Values estimated by a neural network for known or invented materials (not first-principles results):

When SrMg<sub>5</sub>Bi<sub>4</sub> in P-3m1, no. 164 is calculated with ML-r2SCAN+rVV10, the m<sub>h</sub> (∥ ab) is 0.67 m0.
When Ba2SnO2Se2 in I4/mmm is calculated with ML-r2SCAN, the m<sub>h</sub> (∥ ab) is 0.80 m0.
We ran ML-r2SCAN on Gd6HfTi2S5O10 in P3m1 and found that its m<sub>h</sub> (∥ ab) is 0.93 m0.
When Fr<sub>2</sub>Cu<sub>3</sub>HfF<sub>12</sub> in R-3m, no. 166 is calculated with ML-r2SCAN, the m<sub>h</sub> (∥ ab) is 7.5 m0.
When BiPdSbO6 in P-31c is calculated with ML-r2SCAN+U, the m<sub>h</sub> (∥ ab) is 1.96 m0.
We ran ML-r2SCAN on Ba<sub>3</sub>TeO<sub>6</sub> (barium orthotellurate) in R-3, no. 148 and found that its m<sub>h</sub> (∥ ab) is 5.1 m0.
When BaOsCl<sub>6</sub> in R-3m, no. 166 is calculated with ML-r2SCAN+rVV10, the m<sub>h</sub> (∥ ab) is 5.8 m0.
When Mg<sub>4</sub>PtO<sub>6</sub> in R-3c, no. 167 is calculated with ML-r2SCAN, the m<sub>h</sub> (∥ ab) is 2.84 m0.